Estimates for ideal, clean interfaces

Os(0001) deposited on WO2(111) by ML-predicted r2SCAN+rVV10 (remark: this method has passed no lab check, and failed one on pairs that react) → W_sep 3.01 J m⁻²
P6/mmm YGa2(10-11) on Fm-3m Al(111) by ML-predicted r2SCAN+rVV10 → W_sep 1.79 J m⁻²
HfS2(0001) (P-3m1)/KF(100) (Fm-3m) interface by ML-predicted r2SCAN+rVV10 → W_sep 0.2 J m⁻²
SrCO3(001) (Pnma)/Se(10-10) (P3_121) interface by ML-predicted r2SCAN+rVV10 → W_sep 0.33 J m⁻²
Ni2Si(101) (Pnma)/NbIr(101) (P4/mmm) interface by ML-predicted r2SCAN+rVV10 → W_sep 4.11 J m⁻²
CoGe2(110) (Cmce)/MnIr(101) (P4/mmm) interface by ML-predicted r2SCAN+rVV10 → W_sep 3.41 J m⁻²
SnO2(100) (P4_2/mnm)/Te2O5(100) (P2_1) interface by ML-predicted r2SCAN+rVV10 → W_sep 1.49 J m⁻²
LaPb3(100) (Pm-3m)/Ti(0001) (P6_3/mmc) interface by ML-predicted r2SCAN+rVV10 → W_sep 2.6 J m⁻²
Fd-3m YPt2(110) on Cmcm YSi(010) by ML-predicted r2SCAN+rVV10 → W_sep 3.15 J m⁻²
Fm-3m DyH2(111) on Pmmn Cu3Sn(100) by ML-predicted r2SCAN+rVV10 → W_sep 1.78 J m⁻²
Pt2Si(112) (I4/mmm)/In(001) (I4/mmm) interface by ML-predicted r2SCAN+rVV10 → W_sep 2.29 J m⁻²
CrO2(100) (P4_2/mnm)/ZnGa2O4(100) (Fd-3m) interface by ML-predicted r2SCAN+rVV10 (remark: this method failed a lab check: work of separation) → W_sep 1.58 J m⁻²